Surrogate-model predictions

formula  theory  remark  result
Cu3Au(111) on Mo-ended Mo3Si(001) (A15 structure)  ML-r²SCAN+rVV10  this method has passed no lab check, and failed one on pairs that react  work of interfacial separation per unit area 3.27 J/m^2
P-3m1 Ta2C(10-10) on P42/mnm IrO2(110)  ML-r²SCAN+rVV10  -  interface separation energy 5.81 J/m^2